Surrogate-model predictions for materials that may not exist (not calculations):

With ML-r2SCAN meta-GGA, we obtain for amorphous SiO2/HfO2 with an oxide layer of 75% Rb and 25% Lu (remark: a learned potential made the glass; this method failed a lab check; the HfO2 is largely crystalline) a ΔVth of -1.687 V.
Calculations on a-SiO2/(Ca,Pb)Ox/a-HfO2 (Ca:Pb = 50:50 in the interlayer) with ML-r2SCAN meta-GGA (remark: a learned potential made the glass; this method failed a lab check; the HfO2 is largely crystalline) yield a ΔVth of -0.888 V.
Calculations on amorphous SiO2/HfO2 with an oxide layer of 75% Ta and 25% Sc with ML-r2SCAN meta-GGA (remark: a learned potential made the glass; this method failed a lab check; the HfO2 is largely crystalline) yield a ΔVth of -0.119 V.
Calculations on amorphous SiO2/HfO2 with an oxide layer of 75% La and 25% C with ML-r2SCAN meta-GGA (remark: a learned potential made the glass; this method failed a lab check; the HfO2 is largely crystalline) yield a ΔVth of -0.615 V.
With ML-r2SCAN meta-GGA, we obtain for a-SiO2/(Tb,Ti)Ox/a-HfO2 (Tb:Ti = 50:50 in the interlayer) (remark: a learned potential made the glass; this method failed a lab check; the HfO2 is largely crystalline) a ΔVth of -0.205 V.
Calculations on a-SiO2/(Ge,Rb)Ox/a-HfO2 (Ge:Rb = 75:25 in the interlayer) with ML-r2SCAN meta-GGA (remark: a learned potential made the glass; this method failed a lab check; the HfO2 is largely crystalline) yield a ΔVth of -0.700 V.
With ML-r2SCAN meta-GGA, we obtain for a-SiO2/(Sn,Pr)Ox/a-HfO2 (Sn:Pr = 75:25 in the interlayer) (remark: a learned potential made the glass; this method failed a lab check; the HfO2 is largely crystalline) a ΔVth of -0.182 V.
With ML-r2SCAN meta-GGA, we obtain for amorphous SiO2/HfO2 with an oxide layer of 50% Ce and 50% U (remark: a learned potential made the glass; this method failed a lab check; the HfO2 is largely crystalline) a ΔVth of -0.389 V.